Be2CeCrO6 (space group Fm-3m, cubic); ML-r2SCAN+U; formation energy per atom: -2.78 eV atom⁻¹
V2Pd9Sn (space group P4/mmm, tetragonal); ML-r2SCAN; bulk modulus B_0: 177 GPa
Ga13Ge11Te76 glass (at.%); ML-r2SCAN+D3 (remark: a learned potential made the glass); ΔE_f: -0.04 eV atom⁻¹
Y impurity in Rh at T = 450 K; ML-r2SCAN; segregation free energy at grain boundaries (ΔF_seg): -1.23 eV
CaYAgPtSe5 (space group P-1, triclinic); ML-r2SCAN+rVV10; effective mass of a hole (m*_h): 0.66 mₑ
cubic YSb(100) on orthorhombic Ca2SnO4(010); ML-r2SCAN+rVV10 (remark: this method failed a lab check); ideal work of separation (W_sep): 1.58 J/m^2
MnCu (space group P4/nmm), (101) surface; ML-r2SCAN; work function: 3.95 eV
fcc Au(111) on monoclinic As2S3(010); ML-r2SCAN+rVV10 with HSE06 band edges (remark: this method failed a lab check); barrier height Φ_Bn: 1.09 eV
Ni3Ge/ZnO(10-10) interface; ML-r2SCAN; energy per unit interface area: 1.54 J/m^2
ML TiS3 in contact with Cu(111); ML-r2SCAN+rVV10 with HSE06 band edges (remark: this method failed a lab check); barrier height Φ_Bn: 0.19 eV
Sc0.42Al0.24Si0.25Y0.09O1.06N0.37 glass; ML-r2SCAN (remark: a learned potential made the glass); predicted energy gap including band tails: 3.23 eV
Ac4Ag4SeS4O3 (space group C222, orthorhombic); ML-PBEsol; predicted energy band gap: 1.09 eV
Pt5ZnIn (space group Cmcm, orthorhombic); ML-r2SCAN; plasma energy ħω_p: 4.49 eV
Al2GeO4 (space group Ama2), Sb on Ge's site; ML-HSE06 (remark: further charges may be stable); (+/0) donor level above the valence band: 3.27 eV
BaSrZnSe3 (space group Pnma), Zn and Sr on each other's sites, charge: 0; ML-r2SCAN+rVV10; energy required to interchange two atoms on nearby lattice sites: 2.75 eV
Ca2HfO4 (space group Pbam), Ca and Hf on each other's sites, charge: 0; ML-r2SCAN; energy required to interchange two atoms on nearby lattice sites: 1.43 eV